Mn2VInFe4Sn2 in P4/nmm, #129 by ML-r²SCAN => plasma frequency 3.36 eV
Al4O5 in C2/m by ML-r²SCANh => static dielectric constant 8.9
LaSnF7 in P21/c, #14, at 300 K by ML-r²SCAN => isotopically pure lattice thermal conductivity 1.48 W/(m K)
amorphous calcium silicon oxynitride (Si/(Ca+Si) = 0.47, N/(N+O) = 0.71) by ML-r²SCAN+rVV10 (remark: a learned potential made the glass) => density 2.96 g/cm³
C26H28Cl2N4O2RuPb2 in C2, #5 by ML-r²SCAN+rVV10 => hole mass 17.5 m_e
amorphous Ga0.46Si0.08Sb0.46 by ML-r²SCAN+rVV10 (remark: a learned potential made the glass) => Young's modulus 54 GPa
Pd dissolved in Ru at 650 K by ML-r²SCAN => free energy of segregation to grain boundaries -0.38 eV
RhSe3Ge4 in P2/m, #10 by ML-r²SCAN => formation energy -0.26 eV/atom